{"formula": "ML BiOI/CoSi₂(111)", "xc": "ML-r2SCAN+rVV10 with HSE06 band edges", "remark": "this method failed a lab check", "n-SBH [eV]": 0.06}
{"formula": "ML TiS₃/TaSe₂", "xc": "ML-r2SCAN+rVV10 with HSE06 band edges", "remark": "this method failed a lab check", "n-SBH [eV]": 0.79}
{"formula": "ML ZrS₂/Cr(110)", "xc": "ML-r2SCAN+rVV10 with HSE06 band edges", "remark": "this method failed a lab check", "n-SBH [eV]": 0.65}
{"formula": "ML WSe₂/Mo(110)", "xc": "ML-r2SCAN+rVV10 with HSE06 band edges", "remark": "this method failed a lab check", "n-SBH [eV]": 0.74}
{"formula": "ML SnO/TiTe₂", "xc": "ML-r2SCAN+rVV10 with HSE06 band edges", "remark": "this method failed a lab check", "n-SBH [eV]": 2.67}
{"formula": "ML phosphorene/Bi(011̄2)", "xc": "ML-r2SCAN+rVV10 with HSE06 band edges", "remark": "this method failed a lab check", "n-SBH [eV]": 0.48}
{"formula": "ML ZrS₂/PdTe₂", "xc": "ML-r2SCAN+rVV10 with HSE06 band edges", "remark": "this method failed a lab check", "n-SBH [eV]": 0.30}
{"formula": "monolayer InSe on Cu(100)", "xc": "ML-r2SCAN+rVV10 with HSE06 band edges", "remark": "this method failed a lab check", "n-SBH [eV]": 0.23}
{"formula": "ML SnSe/Cu₃Au(111)", "xc": "ML-r2SCAN+rVV10 with HSE06 band edges", "remark": "this method failed a lab check", "n-SBH [eV]": 0.81}
{"formula": "ML ZrS₃/Tl(0001)", "xc": "ML-r2SCAN+rVV10 with HSE06 band edges", "remark": "this method failed a lab check", "n-SBH [eV]": 0.04}
{"formula": "monolayer BiOBr on Ru(10-10)", "xc": "ML-r2SCAN+rVV10 with HSE06 band edges", "remark": "this method failed a lab check", "n-SBH [eV]": -0.45}
{"formula": "monolayer MoS2 on W(100)", "xc": "ML-r2SCAN+rVV10 with HSE06 band edges", "remark": "this method failed a lab check", "n-SBH [eV]": 0.82}
{"formula": "monolayer WSSe (S side down) on V(110)", "xc": "ML-r2SCAN+rVV10 with HSE06 band edges", "remark": "this method failed a lab check", "n-SBH [eV]": 0.73}
{"formula": "ML WSi₂N₄/Mg(0001)", "xc": "ML-r2SCAN+rVV10 with HSE06 band edges", "remark": "this method failed a lab check", "n-SBH [eV]": 0.71}
{"formula": "ML α-In₂Se₃ (octahedral In down)/Zn(101̄0)", "xc": "ML-r2SCAN+rVV10 with HSE06 band edges", "remark": "this method failed a lab check", "n-SBH [eV]": -0.49}
{"formula": "monolayer BiOBr on Ru(0001)", "xc": "ML-r2SCAN+rVV10 with HSE06 band edges", "remark": "this method failed a lab check", "n-SBH [eV]": -0.49}
{"formula": "ML α-In₂Se₃ (octahedral In down)/PdBi₂", "xc": "ML-r2SCAN+rVV10 with HSE06 band edges", "remark": "this method failed a lab check", "n-SBH [eV]": -0.50}
{"formula": "ML phosphorene/TiN(110)", "xc": "ML-r2SCAN+rVV10 with HSE06 band edges", "remark": "this method failed a lab check", "n-SBH [eV]": 0.42}
{"formula": "monolayer arsenene on HfTe2", "xc": "ML-r2SCAN+rVV10 with HSE06 band edges", "remark": "this method failed a lab check", "n-SBH [eV]": 1.27}
{"formula": "monolayer PtS2 on Re(0001)", "xc": "ML-r2SCAN+rVV10 with HSE06 band edges", "remark": "this method failed a lab check", "n-SBH [eV]": 1.20}
{"formula": "ML PbI₂/Pb(111)", "xc": "ML-r2SCAN+rVV10 with HSE06 band edges", "remark": "this method failed a lab check", "n-SBH [eV]": -0.30}
{"formula": "ML BiOBr/Sn(101)", "xc": "ML-r2SCAN+rVV10 with HSE06 band edges", "remark": "this method failed a lab check", "n-SBH [eV]": -0.35}
{"formula": "ML MoSSe (S side down)/Ti₃C₂Cl₂", "xc": "ML-r2SCAN+rVV10 with HSE06 band edges", "remark": "this method failed a lab check", "n-SBH [eV]": 0.31}
{"formula": "ML GaSe/TiTe₂", "xc": "ML-r2SCAN+rVV10 with HSE06 band edges", "remark": "this method failed a lab check", "n-SBH [eV]": 1.58}